Estimates from a network trained on simulations for real and hypothetical materials (not calculations).

[ML-r2SCAN] Ti3Sn in contact with amorphous Al2O3 (remark: a learned potential made the glass): work per unit area to separate the interface without relaxation = 1.63 J/m²
[ML-r2SCAN] CaScAsF2 in P63mc, hexagonal: valence-band hole effective mass = 0.62 m_0
[ML-HSE06] Hf3ZrS8 in R-3m, rhombohedral, Al-on-Hf substitution (remark: further charges may be stable): transition level ε(+1/0) measured from the VBM = 0.22 eV
[ML-r²SCAN+rVV10 with HSE06 band edges] ZrGe(110) [Pnma]/BaHCl(001) [P4/nmm] contact (remark: this method failed a lab check): n-type barrier height = 1.32 eV
[ML-r²SCAN+rVV10] TaSe3(001) [P21/m] deposited on CuBSe2(110) [I-42d] (remark: this method failed a lab check): ideal work of separation = 0.23 J/m²
[ML-r2SCAN] Si2Ni18P6Pd in I4/mmm: modulus of rigidity = 75 GPa
[an ML model of the study of adsorption in HSE06+D4 (starting from r²SCAN's structures)] K2Sr3Si8(111) slab in P-43m, cubic: S adsorption energy (HSE06+D4) = -1.95 eV
[ML-r2SCAN] Ga in I4/mmm, dilute Ir solute: enthalpy of solution from the pure element = -0.63 eV
[ML-r²SCAN and r²SCAN+rVV10] CsNaLiSb in P21/m, monoclinic: ε_s = 11.4
[ML-r2SCAN] Ti2Mo8Ni in C2/m: heat of formation = -0.07 eV atom⁻¹
[ML-HSE06] Sr5P4(100) slab in Cmce, orthorhombic, from the bulk band edges: IP = 4.80 eV
[ML-HSE06 + spin-orbit coupling] Si/Si0.9375Ge0.0625 on Si0.75Ge0.25(001) (remark: this method failed a lab check): conduction band offset E_c(Si0.9375Ge0.0625) − E_c(Si) = 0.05 eV